- ZnTa₄B (space group P4/mcc): ML-r2SCAN second-order elastic constant C33 381 GPa
- Sn₆GaMn₃Sc₄Te₁₀ (space group Immm): ML-r2SCAN+rVV10 second-order elastic constant C33 90 GPa
- Zn₇Pd₂Ca (space group Pnna): ML-r2SCAN second-order elastic constant C33 117 GPa
- CuRh₃Ca₂Si₄ (space group P4̄m2): ML-r2SCAN second-order elastic constant C33 180 GPa
- TaNS (space group P2₁/c): ML-r2SCAN+rVV10 second-order elastic constant C33 309 GPa
- CaFeSe₂O₈ (space group I4̄m2): ML-r2SCAN+U and HSE06 second-order elastic constant C33 180 GPa
- PtCo₄P (space group P4/mcc): ML-r2SCAN second-order elastic constant C33 313 GPa
- RbCaO₅P (space group P2₁2₁2₁): ML-r2SCAN+U second-order elastic constant C33 67 GPa
- Tb4Pt3Zn (space group Pmm2): ML-r2SCAN second-order elastic constant C33 136 GPa
- Pb2O3 (space group R-3): ML-r2SCAN second-order elastic constant C33 28 GPa
- Ag₄SbSe₅ (space group I4/m): ML-r2SCAN second-order elastic constant C33 112 GPa
- CuCs₂Br₃ (space group C2/c): ML-r2SCAN+rVV10 second-order elastic constant C33 27 GPa
- PtPd₂La (space group Pnma): ML-r2SCAN second-order elastic constant C33 187 GPa
- MnZn6Ga2 (space group C2/m): ML-r2SCAN second-order elastic constant C33 124 GPa
- SrMgRhAl2 (space group P4/mmm): ML-r2SCAN second-order elastic constant C33 186 GPa
- Mg₅S₄Se (space group P3m1): ML-r2SCAN+rVV10 second-order elastic constant C33 94 GPa
- Pt₆ZrSr (space group P4/mmm): ML-r2SCAN second-order elastic constant C33 245 GPa
- Au₂ZnF₈ (space group Pba2): ML-r2SCAN second-order elastic constant C33 48 GPa
- Au₂Cu₁₁Ga₂Ba₂ (space group P3m1): ML-r2SCAN second-order elastic constant C33 121 GPa
- PtNi₂F₈ (space group C2/m): ML-r2SCAN+U second-order elastic constant C33 146 GPa
- Ru₃NdC₂ (space group P6/mmm): ML-r2SCAN second-order elastic constant C33 407 GPa
- LaAlSe3 (space group Cmc21): ML-r2SCAN+rVV10 second-order elastic constant C33 86 GPa
- SrPtSn2 (space group Cmcm): ML-r2SCAN second-order elastic constant C33 98 GPa
- Pd₃Tc₃Sc₂ (space group Pmmm): ML-r2SCAN second-order elastic constant C33 253 GPa